Task: estimate the ML-r2SCAN+rVV10 result for an isolated Ru solute atom in bismuth (Bi) (R3̄m, No. 166).
Answer: enthalpy of dissolution of the solute from its elemental form 2.42 eV

Task: estimate the ML-r2SCAN meta-GGA result for Pd8In2O (P4/mmm).
Answer: bulk modulus K 163 GPa

Q: What does ML-r2SCAN+rVV10 give for the single-layer Sb₂Te₃/AuAl₂(111) interface?
A: The rigid work of separation is 0.79 J m⁻².

Q: What does ML-r2SCAN with HSE06 band edges give for NbB2 on O-terminated diamond(110) (remark: this method failed a lab check)?
A: The barrier height ΦBn is 3.56 eV.